Output of a DFT surrogate (not simulated directly)

[ML-r²SCAN] monoclinic KHf4V2N9(001) surface (C2/m): surface energy = 0.4 J/m2
[ML-r²SCAN] BiAlS3 (Pnma): electronic permittivity by r2SCAN = 7.9
[ML-r²SCAN] ThPdAl3 (I4mm), (100) surface: surface energy = 1.5 J/m2
[ML-r2SCAN+rVV10] ZnSe(100)/CsO(011) interface (remark: this method failed a lab check): work of separation = 0.3 J/m²